a W (110) coating on Sr-ended orthorhombic perovskite-type SrSnO3 (010) was studied in ML-r2SCAN+rVV10 with HSE06 band edges, where its n-type SBH equals -0.2 eV.

Within ML-HSE06, orthorhombic Li2Bi5H25C9O23 (space group Pmn21, orthorhombic) is found to have a predicted band-gap energy of 4.3 eV.

Within ML-r2SCAN+rVV10, a-C57Si43 (2.372 g/cm3) (remark: a learned potential made the glass) is found to have an energy of formation ΔEf of 0.4 eV/atom.

V2C on BeTe(001) was studied in ML-r2SCAN, where its specific interface energy γi equals 1.8 J/m2.

Within ML-HSE06, hexagonal Ti4VCo2As2O15 (space group P6322, hexagonal) is found to have a predicted band-gap energy of 2.1 eV.

The (010) surface of Co3Ba2LuAlSn5O18 (space group P21/m) was studied in ML-r2SCAN, where its ionization potential equals 4.6 eV.

The (10-10) face of hexagonal ordered Te0.375Se0.25S0.375Pb (space group P63/mmc, hexagonal) was studied in ML-r2SCAN, where its surface energy σ equals 0.3 J/m2.

Within ML-r2SCAN, amorphous 91.7SiO2–2.6Y2O3–4.2TiO2–1.6La2O3 (mol%) (remark: a learned potential made the glass) is found to have a per-atom formation energy of -3.0 eV/atom.